Formula; Symmetry; Functional; Bulk modulus [GPa]
Sr2CrWO8; P-1; ML-r2SCAN; 59